Properties predicted by machine learning for possibly hypothetical materials (not calculations).

[ML-r2SCAN+rVV10] NaLiSi10O21 (P-1): estimated E_gap = 5.53 eV